Estimated by a model fitted to DFT

When NiAl(110) on B-terminated CuAl2-type W2B(001) is calculated with estimated r2SCAN+rVV10 (remark: this method has passed no lab check, and failed one on pairs that react), the work of separation (WoS) is 3.57 J/m2.
When CoGa3(001) on a ZnTe(110) substrate is calculated with estimated r2SCAN+rVV10 (remark: this method failed a lab check: work of separation), the work of interfacial separation is 1.07 J/m2.
When Pm-3m TmAu(100) on Fm-3m Yb(100) is calculated with estimated r2SCAN+rVV10, the work of interfacial separation is 2.52 J/m2.
When Li(111) on a LaBO3(100) substrate is calculated with estimated r2SCAN+rVV10 (remark: this method failed a lab check: work of separation), the work of interfacial separation is 1.28 J/m2.
We ran estimated r2SCAN+rVV10 on Hf5Si3(0001) on a TlBiTe2(0001) substrate (remark: this method failed a lab check: work of separation) and found that its work of interfacial separation is 1.53 J/m2.
We ran estimated r2SCAN+rVV10 on YZn(111) on a ZrRh3(111) substrate and found that its work of interfacial separation is 3.61 J/m2.
We ran estimated r2SCAN+rVV10 on Fe(110) on a TiRu(110) substrate and found that its work of interfacial separation is 4.63 J/m2.
We ran estimated r2SCAN+rVV10 on P63/mmc Hf(0001) on I-4 Zr3Te(110) and found that its work of interfacial separation is 3.83 J/m2.
When Im-3m Fe(100) on P63mc MoN(11-20) is calculated with estimated r2SCAN+rVV10, the work of interfacial separation is 4.29 J/m2.
We ran estimated r2SCAN+rVV10 on Cu(001) on rock salt-type NaCl(110) (remark: this method failed a lab check: a work of adhesion's change between two substrates) and found that its work of separation (WoS) is 0.59 J/m2.
We ran estimated r2SCAN+rVV10 on P21/c Co2Al9(101) on Immm Na2PtO2(011) (remark: this method failed a lab check: work of separation) and found that its work of interfacial separation is 1.15 J/m2.
We ran estimated r2SCAN+rVV10 on YMg(100) on a HfW2(100) substrate and found that its work of interfacial separation is 3.37 J/m2.